Machine-learning estimates, not calculations

Task: estimate the surrogate r²SCAN+rVV10 result for Fd-3m LaRu2(100) on P-3m1 Ni2In3(0001).
Answer: separation work 2.66 J/m²

Task: estimate the surrogate r²SCAN+rVV10 result for LuNbO4(010)/cubic ZnS(110).
Answer: separation work 0.54 J/m²